Neural-network predictions for possibly hypothetical materials.

ML-r2SCAN+rVV10 run on Ti₂TaNa₃O₆ in Cm, #8 finished: formation energy per atom = -2.66 eV/atom
an ML model of the study of a defect (r2SCAN, against HSE06's band edges, with one trapped carrier's self-interaction removed) run on neodymium tantalate (NdTaO₄) in P2/c, #13, sodium interstitial defect (Naᵢ) (remark: further charges may be stable) finished: defect formation energy E_f (EF at midgap, most favorable chemical potentials) = 0.90 eV
ML-HSE06+SOC run on InAs₁₋ₓPₓ (x = 0.75)/AlSb interface on a (001) In₀.₈₁₂₅Al₀.₁₈₇₅Sb substrate (remark: this method failed a lab check) finished: valence band lineup (InAs₀.₂₅P₀.₇₅ measured from AlSb) = -0.12 eV
ML-r2SCAN with HSE06 band edges run on ScCu₂Ga–GaN(0001) interface (remark: this method failed a lab check) finished: n-type Schottky barrier height = 1.01 eV
ML-r2SCAN+rVV10 run on K(110) coating on PtCoO₂(011̄2) (remark: this method failed a lab check) finished: work of separation = 1.54 J/m²
ML-DFT (r2SCAN) run on Y₂Ge₃O₁₀ (311̄) in C2/c, #15 finished: ionization potential (IP) = 6.74 eV
ML-r2SCAN with HSE06 band edges run on AgGa5Se8 in I-4m2, F on Se's site, in the growth that favours it most (remark: further charges may be stable) finished: formation energy (EF = Eg/2) = 1.07 eV
ML-DFT (r2SCAN) run on Ni₆Zn₃Nb₄Ta₁₇ in P1̄, #2 finished: predicted Eg = 0.00 eV
ML-HSE06+D3 run on AlAgGe₂As₄ in I4̄2m, #121 finished: predicted Eg = 0.00 eV
ML-DFT (r2SCAN) run on Fe₁₀Si₂RuPt₆ in Fm3̄m, #225 finished: intraband plasma frequency = 3.97 eV
ML-r2SCAN, quasi-harmonic to first order run on ZnNiLa₂ in Amm2, #38 finished: mean linear thermal expansion coefficient at 300 K from r2SCAN = 12.6 10⁻⁶/K
ML-r2SCAN+rVV10 run on Bi₂Se₂Te in R3̄m, #166, neutral selenium vacancy defect (Vac_Se), Se-rich finished: E_f = 1.98 eV
ML-DFT (r2SCAN) run on amorphous Sb87Ta13 oxide (remark: a learned potential made the glass) finished: predicted gap with tail states = 2.52 eV
ML-hybrid DFT (HSE06) run on AlYBa₂O₅ in P2₁/c, #14 finished: electronic part of the relative permittivity (εel) = 3.46
ML-DFT (r2SCAN) run on Bi₃O₄Cl in C2/c, #15 finished: static relative permittivity = 26.1
ML-r2SCAN+rVV10 run on Sb(0001) contact to ML BiOI finished: unrelaxed work of adhesion = 0.23 J/m²
ML-RPBE run on AlNiFe₃ (111) in P2₁3, #198 finished: DFT-RPBE adsorption energy E_ads of C = 1.72 eV
ML-r2SCAN+rVV10 with HSE06 band edges run on R-3m RbYS2(10-14) on I-42m Zr3GeO8(101) finished: valence band lineup (RbYS₂ measured from Zr₃GeO₈) = 1.94 eV
an ML model of a dielectric-dependent hybrid+SOC run on K0.5Na0.5NbO3/PbHfO3 on BaTiO3(001) (remark: this method failed a lab check) finished: conduction band lineup (PbHfO₃ measured from K₀.₅Na₀.₅NbO₃) = 0.77 eV
ML-hybrid DFT (HSE06) run on GaK₃S₃ (100) in P2₁/c, #14, from the bulk band edges finished: ionization potential (IP) = 4.59 eV
ML-hybrid DFT (HSE06) run on Y₃La₃TeO₁₄ in P321, #150 finished: predicted Eg = 4.84 eV
ML-DFT (r2SCAN) run on Ca(OH)Br in P63mc finished: ε_elec from r2SCAN = 3.00
ML-r2SCAN+rVV10 run on amorphous hafnium tellurium zinc oxide (Te/(Hf+Te+Zn) = 0.36, Zn/(Hf+Te+Zn) = 0.18) (remark: a learned potential made the glass) finished: Young's modulus (Y) = 83 GPa
ML-DFT (r2SCAN) run on Sr₃Ti/a-HfO₂ interface (remark: a learned potential made the glass) finished: unrelaxed W_sep = 2.84 J/m²